Estimated by a model fitted to DFT

surrogate r2SCAN+rVV10 run on F-43m TiNiSn(110) on P42/mnm MgF2(110) finished: W_sep = 0.63 J/m2
surrogate r2SCAN+rVV10 run on TiB₂(101̄1) on top of ZnGeAs₂(100) (remark: this method failed a lab check: work of separation) finished: W_sep = 1.89 J/m2
surrogate r2SCAN+rVV10 run on Cd(0001)/Si₂N₂O(110) (remark: this method failed its lab check) finished: W_sep = 0.91 J/m2
surrogate r2SCAN+rVV10 run on Pm-3m LaMg(110) on P63/mmc LiO(11-20) (remark: this method failed a lab check: work of separation) finished: W_sep = 6.17 J/m2
surrogate r2SCAN+rVV10 run on TaN(101̄0) [P6̄m2] on top of TaGe₂(0001) finished: W_sep = 1.89 J/m2
surrogate r2SCAN+rVV10 run on Ni₃P(110) on top of KYS₂(101̄4) (remark: this method failed a lab check: work of separation) finished: W_sep = 0.96 J/m2
surrogate r2SCAN+rVV10 run on TiW(110) [bcc (110)] on top of Ba₃As₂O₈(011̄2) (remark: this method failed a lab check: work of separation) finished: W_sep = 1.27 J/m2
surrogate r2SCAN+rVV10 run on Nb₃Te(100) on top of cubic BN(110) (remark: this method failed a lab check: work of separation) finished: W_sep = 2.05 J/m2